{"formula": "InSi2GeIr2", "sg": "I4", "case": "(120) surface plane", "xc": "ML-PBEsol", "surface energy σ [J/m²]": 1.3}